ML estimates (not calculations):

Formula; Theory; Remark; Ideal work of separation (W_sep) [J m⁻²]
P63/mmc Hf(0001) on P4/mmm MnPt(110); ML-r²SCAN+rVV10; this method failed a lab check; 4.5
LaRh(111)/TaN(11-20) (P-62m) junction; ML-r²SCAN+rVV10; this method failed a lab check; 2.7
Ba3SiO5(001)/AgScO2(01-12) junction; ML-r²SCAN+rVV10; this method failed a lab check; 1.1
Fm-3m Al(111) on Pm-3m LaPb3(110); ML-r²SCAN+rVV10; this method failed a lab check; 1.4
I4/mmm Na2HgO2(110) on R-3c NdAlO3(0001), fit 4; ML-r²SCAN+rVV10; this method failed a lab check; 1.0
SrHCl(001)/MgB4(100) junction; ML-r²SCAN+rVV10; this method failed a lab check; 0.3
Cmcm ZrGe2(010) on P42/mnm ZrO2(101); ML-r²SCAN+rVV10; this method failed a lab check; 1.8
I4/mcm Zr2Si(001) on R3c BiFeO3(11-20); ML-r²SCAN+rVV10; this method failed a lab check; 4.4